# Predictions of a model fitted to DFT for possibly hypothetical materials

NdCu2O4 (C2/c, monoclinic)
functional: ML-DFT-r2SCAN
remark: without LO-TO splitting
highest Γ-point phonon frequency: 634 1/cm

Lu2MgO4 (Cmcm, orthorhombic), calculated at 300 K
functional: ML-DFT-r2SCAN
kL (no isotope scattering): 5.0 W m⁻¹ K⁻¹

Sr9Np6Fe2N19 (Pnna, orthorhombic), neutral N vacancy (V_N), under nitrogen-rich conditions
functional: ML-DFT-r2SCAN
defect formation enthalpy ΔHf: 0.96 eV

Zr9C91 glass (2.425 g/cc)
functional: ML-r²SCAN+rVV10
remark: a learned potential made the glass
modulus of elasticity in tension: 287 GPa

α-cristobalite-type SiO2(001) with an Al3Sc(111) overlayer
functional: ML-r²SCAN+rVV10 with HSE06 band edges
n-type SBH: 2.74 eV

Sn25Ge27As20Te28 glass
functional: ML-DFT-r2SCAN
remark: a learned potential made the glass
zero-frequency dielectric constant: 34.5

Mg-terminated KMgF3(001) with a Cd(0001) overlayer
functional: ML-r²SCAN+rVV10
remark: this method failed a lab check
work of separation W_sep: 0.37 J m⁻²

Sm2SrZrO6 (P2_1, monoclinic)
functional: ML-DFT-HSE06
remark: 4f levels left out
estimated Eg: 5.84 eV

Zr4RhP (P4/mcc)
functional: ML-DFT-r2SCAN
estimated Eg: 0.00 eV

Sc6WC6 (R-3, rhombohedral)
functional: ML-DFT-r2SCAN
shear modulus: 106 GPa

H11WC6S4N7 (P2_1, monoclinic)
functional: ML-r²SCAN+rVV10
hole effective mass: 6.1 mₑ

diamond(110) covered by Hf2Cu
functional: ML-DFT-r2SCAN
specific interface energy γi: 2.71 J m⁻²

Bi2CuPd (Fm-3m, cubic), (331)-oriented surface
functional: ML-DFT-r2SCAN
γ_surf: 0.48 J m⁻²

Li3FeSi2O7 (P21)
functional: ML-DFT-r2SCAN
remark: without LO-TO splitting
highest Γ-point phonon frequency: 1039 1/cm

hexagonal Ru(10-11) contact to rhombohedral Bi2Te3(0001)
functional: ML-r²SCAN+rVV10 with HSE06 band edges
remark: this method failed a lab check
n-type SBH: -0.64 eV

Na2RhInSe4 (P4mm, tetragonal)
functional: ML-r²SCAN+rVV10
formation energy from the elements: -0.83 eV per atom

SrF2(111) with a Ga(010) overlayer
functional: ML-r²SCAN+rVV10 with HSE06 band edges
n-type SBH: 3.47 eV

lanthanum(III) oxide (Ia-3, cubic)
functional: ML-DFT-r2SCAN
αV/3 at room temperature: 7.5 ppm/K

amorphous Sc2O3 on GaAs
functional: ML-r²SCAN with hybrid band edges
remark: a learned potential made the glass; this method failed a lab check
conduction band discontinuity (barrier for electrons): 1.92 eV

CsReO2F4 (P-42_1m, tetragonal)
functional: ML-r²SCAN+rVV10
estimated Eg: 3.77 eV

Si0.48Sc0.32Y0.2O1.223N0.345 glass
functional: ML-DFT-r2SCAN
remark: a learned potential made the glass
per-atom formation energy: -2.90 eV per atom

AlGaN2(10-10) covered by BaSi
functional: ML-r²SCAN with HSE06 band edges
remark: this method failed a lab check
n-type SBH: 1.68 eV

Ni2Cu12Zn5 (R-3m, rhombohedral)
functional: ML-DFT-r2SCAN
plasma frequency ωp: 6.24 eV

glassy Co62Ta12Sc10B16
functional: ML-DFT-r2SCAN
remark: a learned potential made the glass
gravimetric density: 9.10 g/cm^3